1. RbFeI4 in F222: ML-HSE06 below-gap reflectance 0.103
2. Ca3MoWO9 in Pm: ML-r²SCAN electron Fröhlich coupling constant 4.6
3. Ba11Sr4PdO16 in I4/mmm: ML-r²SCAN hole eff. mass (c direction) 5.5 m₀
4. Ce2Nb3Sb3Te7Cl2O30 in P-1, calculated at 300 K: ML-r²SCAN volumetric heat capacity at constant volume 2.08 MJ/(m³ K)
5. RbW2Cu6 in Fd-3m: ML-PBEsol energy of the lowest non-ferromagnetic order relative to the ferromagnetic state 0 meV per magnetic atom
6. Pd13Sn9 in P3_121: ML-r²SCAN atomization energy per atom 4.28 eV atom⁻¹
7. In3GaS6 in Ia-3, neutral S vacancy, S-rich: ML-r²SCAN energy of formation with atoms fixed at their unrelaxed positions 2.93 eV
8. trigonal Co2AlSi2 (11-20) grown on hexagonal WN (0001): ML-r2SCAN+rVV10 minimum distance across the interface d_min 2.37 Å
9. MgHg2Te3 in Cc: ML-r2SCAN + SOC r2SCAN band gap with spin-orbit coupling 0.44 eV
10. La4IrCu2Si3HI in R3m: ML-r²SCAN atomization energy per atom 4.89 eV atom⁻¹
11. SrPtIn2Si in I4/mmm: ML-r²SCAN atomization energy per atom 4.01 eV atom⁻¹
12. Cu4HfTe4 in P-43m: ML-r²SCAN density-of-states mass of conduction electrons 2.25 m₀
13. CaAs3 in C2/m: ML-r2SCAN+rVV10 F_vib(1000 K) -411 meV/atom
14. ordered Ba0.5Sr0.5CO3 in P1: ML-r²SCAN ω_LO,max 1602 cm⁻¹
15. Mg8NiZn2 in C2/m: ML-r²SCAN universal anisotropy factor A_U 1.30
16. CoSbSe in Pca2_1: ML-r²SCAN stiffness matrix element C12 40 GPa
17. K3H5P4O14 in C2/c: ML-r²SCAN ω_LO,max 2999 cm⁻¹
18. MnYAlS4 in Cmc2_1: ML-r²SCAN energy separation to the next valence band of the same spin 0.027 eV
19. Ca3Mg2O5 in Pmn2_1: ML-r²SCAN predicted minimum direct energy gap 3.94 eV
20. SnNpSe3 in Pnma: ML-r²SCAN T_D 175 K
21. LaScP2 in F-43m: ML-r2SCAN+rVV10 ε_2 at 5 eV excluding the intraband (Drude) term 8.29
22. ZrPtZn11 in C2/m: ML-r²SCAN CIE L* 78.4
23. HfTi3Si4 in P4bm: ML-r²SCAN tensile modulus 247 GPa
24. ZrPoO in P4/nmm: ML-r2SCAN shifted to the HSE06 gap + SOC ordinary-ray index of refraction at a wavelength of 589 nm 3.90